These calculated values have been blurred a little, so none is exact

{"formula": "polar orthorhombic HfO2", "case": "one Ti atom in place of a host Hf atom with an extra O atom between lattice sites as its nearest neighbour", "xc": "approximate HSE06", "transition level for +2/0 relative to the VBM [eV]": 0.72}